Estimates, from a fitted model

For each compound: ML-estimated Debye temperature θ_D [kelvins]; ML-estimated formation enthalpy per atom [eV/atom]
La3 Pt1 = 150 -0.69
Ce1 Ge3 Mo1 (P6₃/mmc) = 260 -0.57
NbAl₀.₄Cu₁.₆ = 370 -0.18
Fe4 Si5 Zr2 = 570 -0.65
Si7 Ta3 = 560 -0.46
Sc1 W1 = 270 0.03
Al2 Na2 S6 Sn1 = 240 -1.17
Mo1 Nb2 Y1 (Im-3m) = 260 -0.02
Cs3 S11 Ti2 (P2₁/c) = 190 -1.13
Br1 Eu1 O3 Si1 = 320 -3.05
Fe5 Ho3 O12 = 500 -2.59
ErH₆C₅O₇ (P-1) = 330 -1.13
LiH₆AuC₄N₂F₄ (P2₁/c) = 220 -0.72
In6 Lu1 Ta6 = 270 -0.13
C1 Cr2 Sn1 = 370 -0.08
Mg3 Mn1 O4 = 780 -2.84